Ti vacancy (V(Ti)) diffusion in Zr2TiZnC2 [Pmma, #51] (path: the easiest) was studied in ML-r²SCAN on a learned potential's paths, where its migration barrier equals 2.98 eV.
Ba2MgAg4Zn3 [P-4m2, #115] was studied in ML-LDA, where its formation enthalpy equals -0.18 eV atom⁻¹.
Within ML-r²SCAN, PuO2 [Fm-3m] is found to have an orientation-averaged linear expansion coefficient α(300 K) of 9.0 ppm/K.
Within ML-r²SCAN+rVV10, Si0.68Al0.32O1.408N0.288 glass (remark: a learned potential made the glass) is found to have a modulus of elasticity of 110 GPa.
Hf6C5 [C2/m, #12] was studied in ML-r²SCAN, where its ωp equals 3.69 eV.
Within ML-r²SCAN+rVV10 with HSE06 band edges, monolayer MoSi2N4 on Pt3Sn(111) (remark: this method failed a lab check) is found to have an Ec − EF at the interface of 0.95 eV.
Within ML-r²SCAN, Rh3Pt2Ge8 [Cmmm, #65] is found to have a bulk modulus B of 146 GPa.
Within ML-r²SCAN, Sn3Ge2 [R-3m, #166] (remark: without LO-TO splitting) is found to have a highest phonon wavenumber at q = 0 (without LO–TO splitting) of 205 cm⁻¹.
Within ML-r²SCAN+U, BaCaCoCl6 [P21/m, #11] is found to have a predicted bandgap of 3.53 eV.
Within ML-r²SCAN+rVV10 with HSE06 band edges, Zr(In) in InAs [P63mc, #186] (in the growth limit that most favours this defect) (remark: further charges may be stable) is found to have a formation energy for EF in the middle of the band gap of 1.43 eV.
RbMoSbO6 [Ima2, #46] was studied in ML-r²SCAN, where its κL (avg., isotopically pure, 300 K, r2SCAN-BTE) equals 2.01 W/m·K.
Within ML-r²SCAN, with HSE06's ε∞, LaBiCu2O2Te2 [Fdd2, #43] is found to have a static εr of 43.7.
Ba(Rb) in RbGe4BC4 [R-3, #148] was studied in ML-r²SCAN with HSE06 band edges (remark: further charges may be stable), where its donor level (+/0) above Ev equals 1.73 eV.
the (001) Ca4PtRu3 surface [Pmm2, #25] was studied in ML-r²SCAN, where its ΔE_NH3* (r2SCAN) equals -0.72 eV.
Within ML-HSE06 + spin-orbit coupling, the junction between aluminum arsenide and In0.875Al0.125As on a (001) In0.75Al0.25As substrate (remark: this method failed a lab check) is found to have an electron barrier from AlAs into In0.875Al0.125As of -0.62 eV.
Interstitial O in Sr2AuTaO6 [Fm-3m] was studied in ML-r²SCAN with HSE06 band edges (remark: further charges may be stable), where its acceptor level (0/-) above Ev equals 1.64 eV.
Within an ML model of a learned potential, amorphous Si61Y32Al7 oxide is found to have a density of 3.23 g/cm3.
Within ML-HSE06 + spin-orbit coupling, the junction between Si0.625Ge0.375 and InSb0.625P0.375 on a (001) Si0.96875Sn0.03125 substrate (remark: this method failed a lab check) is found to have an electron barrier from Si0.625Ge0.375 into InSb0.625P0.375 of -0.15 eV.
Within ML-r²SCAN+rVV10, Rb2PtS2(001) (Immm) on silicon(110) (Fd-3m) (remark: this method failed a lab check) is found to have a work of separation (WoS) of 0.44 J m-2.
Within ML-r²SCAN, the (20-1) BeB2C4 surface [Cm, #8] is found to have an ionisation energy of 4.73 eV.
3C-SiC(001) contacted by ZrCr2 was studied in ML-r²SCAN, where its interfacial energy equals 1.55 J m-2.
Within ML-r²SCAN+rVV10, the cobalt disilicide (110)/monolayer tin disulfide contact is found to have an energy per unit area to separate the interface into unrelaxed slabs of 4.08 J m-2.
Within ML-r²SCAN, the (201) V3Se4 surface [C2/m, #12] is found to have a surface energy of 0.49 J m-2.
Cd5Se2S2O [I-4, #82] (temperature: 300) was studied in ML-r²SCAN, where its κL (avg., isotopically pure, 300 K, r2SCAN-BTE) equals 4.0 W/m·K.